A fitted model's guesses for materials that may not exist (not first-principles results):

At the ML-r²SCAN level, a hexagonal LaCo2In9(11-20) slab in P6/mmm shows a work function of 4.0 eV. According to ML-r²SCAN+rVV10, Sb0.49Ge0.29S0.22 glass (remark: a learned potential made the glass) has a density of 5.2 g/cm³. At the ML-r²SCAN+rVV10 with HSE06 band edges level, P-3m1 Sb2Te(0001) on F-43m GaP(100) (remark: this method failed a lab check) shows an electron barrier of 1.6 eV. At the ML-r²SCAN level, a rhombohedral MgInO3(0001) slab in R32 shows a surface energy of 1.1 J/m².